Neither calculated nor measured, every value below is a machine-learned model's estimate of what the named method would find. Some random noise has been added.

For reference, the surrogate r²SCAN dopant segregation energy for an extra Fe atom between lattice sites at an interface site in the TiAl2/Si (100) stack (remark: an idealized interface) is -2.02 eV.
Applied to the Cr (bcc)/Si (100) heterointerface hosting the Pd_i defect (remark: an idealized interface), surrogate r²SCAN gives the interfacial segregation energy (energy at the preferred interface site, taking the semiconductor interior as zero) as about -1.97 eV.
For the F_i defect at the buried interface of Pd3P (relaxed from COD 1539070)-covered SiGe (100) (remark: an idealized interface), surrogate r²SCAN gives the interface segregation energy as -1.15 eV.
Evaluating the dopant segregation energy (positive if the dopant prefers the semiconductor interior to every interface site) for the Lu3Si5/Ge (110) heterointerface hosting In occupying one Ge site (remark: an idealized interface) with surrogate r²SCAN gives -0.67 eV.
